Calculated results with some random noise added

compound & symmetry & case & theory & binding energy E$_b$ for Si$_{\mathrm{Hf}}^{0}$ + Ti$_{\mathrm{Hf}}^{-}$ -> (Si$_{\mathrm{Hf}}$-Ti$_{\mathrm{Hf}}$)$^{-}$ (positive means attraction) [eV] \\
\hline
monoclinic HfO2 & P21/c & Si on Hf's site next to Ti on Hf's site & approximate HSE06 hybrid DFT & 0.12 \\